Estimates, from a fitted model

# ML-estimated incompressibility [GPa]; ML-estimated Debye temperature [kelvins]; ML-estimated atomic volume [Å³]
CuIr3, 284 370 13.64
Ti6SiPbN4, 189 530 12.31
Ca2TiFe4O10, 154 540 11.14
SrCrSi2O7 [Cmcm, No. 63], 106 540 12.12
K2SnF6, 26.3 260 15.23
Y0.8Gd0.2Pd3B0.44, 154 270 16.03
PdB2, 225 490 9.31
CaLa3C8, 73 310 16.39